Estimates, from a fitted model

Subject: In2AgAu4 [I4/mcm] ML-estimated lattice parameter c
Hi, the value is 6.2 Å. Subject: HfNiF6 [R-3, no. 148] ML-estimated lattice parameter c
Hi, the value is 13.1 Å.